ML estimates for known or invented materials (not simulated directly).

BL W3Se2
functional: ML-r²SCAN+rVV10
remark: this method failed a lab check
work of separation: 0.448 J m-2

crystalline AlTc on amorphous Al2O3
functional: ML-r2SCAN meta-GGA
remark: a learned potential made the glass
unrelaxed work of adhesion: 2.06 J m-2

BiCu3O4 (space group Pmmn), N on Bi's site
functional: ML-HSE06 hybrid DFT
remark: further charges may be stable
(0/-1) acceptor level above the valence band: 0.96 eV

Ge3SiTe4 (space group Pmn21), (230)-oriented surface, from the bulk band edges
functional: ML-HSE06 hybrid DFT
ionization potential: 4.45 eV

a-(SiO2)0.765(P2O5)0.16(B2O3)0.074
functional: ML-r2SCAN meta-GGA
remark: a learned potential made the glass
static k value: 4.03

amorphous Si58P21Na17Ba4 oxide
functional: ML-r2SCAN meta-GGA
remark: a learned potential made the glass
static k value: 5.01

Mn3Fe2O8 (space group C2/m)
functional: ML-r²SCAN+U and HSE06
electronic dielectric constant: 6.16

NbPd3 on top of CdZnTe2(001)
functional: ML-r²SCAN with HSE06 band edges
remark: this method failed a lab check
Schottky barrier height for electrons: 0.82 eV

K2BaCu(NO2)6 (space group Fmmm)
functional: ML-r2SCAN meta-GGA
directionally averaged lattice thermal conductivity κ_l at 300 K for a monoisotopic composition (Peierls–Boltzmann equation, r2SCAN): 1.12 W/m-K

a-Si0.74Ta0.26O1.132N0.665
functional: ML-r²SCAN+rVV10
remark: a learned potential made the glass
Young's modulus: 121 GPa

NiPCO5 (space group Pmn21)
functional: ML-r²SCAN+U+rVV10
remark: without LO-TO splitting
maximum zone-center phonon frequency (no LO-TO splitting): 1545 cm⁻¹

lithium magnesium cerium bromide Li2MgCeBr6 (space group P-1)
functional: ML-r²SCAN+rVV10
CBM effective mass: 17.7 m₀

Hf3Co2Si4 (space group R-3m)
functional: ML-r2SCAN meta-GGA
unscreened plasma frequency: 2.54 eV

RbAg3H12S8 (space group C2/c)
functional: ML-r²SCAN+rVV10
CBM effective mass: 0.47 m₀

YAl7N8 (space group Cm), interstitial Al
functional: ML-r²SCAN with HSE06 band edges
remark: further charges may be stable
(+1/0) donor level above the valence band: 4.00 eV

PdSe2(001) [Pbca] covered by CrSBr(001) [Pmmn]
functional: ML-r²SCAN+rVV10
remark: this method failed a lab check
work of separation: 0.27 J m-2